formula	space group	case	method	remark	ionization energy [eV]
BiYO3	R3c, #161	(11-20)-oriented surface, from the bulk band edges	ML-r2SCAN	-	6.04
LiNb3O8	P21/c	(001) surface, from the bulk band edges	ML-r2SCAN	-	9.03
Li2PbTeO6	Pnn2, #34	(110)-oriented surface, from the bulk band edges	ML-HSE06	-	8.54
Sm2(CN2)3	R-3c, #167	(01-12)-oriented surface, from the bulk band edges	ML-HSE06	4f levels left out	6.96
Pr2PdO4	Cmce	(110) surface, from the bulk band edges	ML-HSE06	4f levels left out	4.38
K3TaO4	C2/c, #15	(001)-oriented surface, from the bulk band edges	ML-r2SCAN	-	5.36
Sb2Te3	R-3c, #167	(0001)-oriented surface, from the bulk band edges	ML-r2SCAN+rVV10	-	4.52
Sc3Se5	C2/m, #12	(001)-oriented surface, from the bulk band edges	ML-r2SCAN+rVV10	-	5.43